Estimated by a model fitted to DFT

Formula; Theory; Remark; Ideal work of separation [J/m2]
NiSi₂(110) deposited on Nb₃Te₄(101̄0); ML-r²SCAN+rVV10; -; 1.59
TiO₂(101) (I4₁/amd) deposited on CaGe₂O₅(101̄); ML-r²SCAN+rVV10; -; 1.46
YPt₃(110) deposited on ZrOS(100); ML-r²SCAN+rVV10; this method failed a lab check: work of separation; 2.3
Cu₃Au(100) deposited on BiGaO₃(001); ML-r²SCAN+rVV10; this method failed a lab check: work of separation; 1.17
InI(010) deposited on Rb₂PtC₂(101̄0); ML-r²SCAN+rVV10; -; 0.4
Fm-3m LaBi(100) on P-3m1 Co2AlSi2(11-20); ML-r²SCAN+rVV10; -; 1.73
Ga(111) deposited on TiN(100); ML-r²SCAN+rVV10; -; 1.09
W(110) on KMgF3(110) (cubic perovskite structure); ML-r²SCAN+rVV10; this method failed a lab check: a work of adhesion's change between two substrates; 0.73
Ba₃SnO(100) deposited on TiIr₃(100); ML-r²SCAN+rVV10; -; 2.73
TiSi₂(001) (Fddd) deposited on RbO(001); ML-r²SCAN+rVV10; this method failed a lab check: work of separation; 0.36
SrMg(100) deposited on RuB₂(110); ML-r²SCAN+rVV10; -; 2.52
ZrS₃(001) deposited on ZnSnF₆(011̄2); ML-r²SCAN+rVV10; -; 0.18
BaMoO₃(111) deposited on Ti₃Ge(101); ML-r²SCAN+rVV10; -; 3
Mo₃Ge(100) deposited on CuCrO₂(11̄02); ML-r²SCAN+rVV10; this method failed a lab check: work of separation; 1.9
Co(0001) in contact with NaCl(110) (rock salt structure); ML-r²SCAN+rVV10; this method failed a lab check: a work of adhesion's change between two substrates; 0.62
Cr₃C(011) deposited on YPt₂(110); ML-r²SCAN+rVV10; -; 4.16
TiB₂(101̄2) deposited on SrZn₂As₂(0001); ML-r²SCAN+rVV10; this method failed a lab check: work of separation; 2.04
hexagonal Si₃N₄(101̄0) deposited on AlF₃(112̄0); ML-r²SCAN+rVV10; -; 0.75
Cu3Au(111) on BaWO4(101) (scheelite structure); ML-r²SCAN+rVV10; this method failed a lab check: a work of adhesion's change between two substrates; 0.52
Ti₆Ge₅(011) deposited on Gd₂BiO₂(103); ML-r²SCAN+rVV10; -; 2.2
Pm-3m NiAl(110) on Fd-3m Lu2Sn2O7(110); ML-r²SCAN+rVV10; this method failed a lab check: work of separation; 1.54
Mo₃Al₂C(100) deposited on AgYTe₂(100); ML-r²SCAN+rVV10; this method failed a lab check: work of separation; 1.8
TaTe₂(201̄) deposited on CuInSe₂(110); ML-r²SCAN+rVV10; this method failed a lab check: work of separation; 0.28
Fm-3m Al(111) on I4/mmm TaNi2(112); ML-r²SCAN+rVV10; -; 4.46